ML estimates for possibly hypothetical materials (not calculations)

## film of Fe₃Ca on a-Al₂O₃, with 2 O/nm² at the interface
ML-r²SCAN results
remark: a learned potential made the glass; this method failed a lab check
effective work function of the metal on the dielectric: 3.39 eV

## film of crystalline Zr₃AlN₄ on a-Al₂O₃
ML-r²SCAN results
remark: a learned potential made the glass; this method failed a lab check
effective work function of the metal on the dielectric: 3.95 eV

## film of Ag₃Ba on a-SiO₂
ML-r²SCAN results
remark: a learned potential made the glass; this method failed a lab check
effective work function of the metal on the dielectric: 2.95 eV

## film of crystalline Al₃W on a-Al₂O₃
ML-r²SCAN results
remark: a learned potential made the glass; this method failed a lab check
effective work function of the metal on the dielectric: 3.78 eV

## film of Pt₃Ba on a-HfO₂
ML-r²SCAN results
remark: a learned potential made the glass; this method failed a lab check
effective work function of the metal on the dielectric: 3.77 eV

## film of Al₃Be on a-HfO₂, with 2 O/nm² at the interface
ML-r²SCAN results
remark: a learned potential made the glass; this method failed a lab check
effective work function of the metal on the dielectric: 3.55 eV

## film of crystalline Nb₃HfC₄ on a-HfSiO₄
ML-r²SCAN results
remark: a learned potential made the glass; this method failed a lab check
effective work function of the metal on the dielectric: 4.40 eV

## crystalline TiC on amorphous HfSiO4
ML-r²SCAN results
remark: a learned potential made the glass; this method failed a lab check
effective work function of the metal on the dielectric: 5.04 eV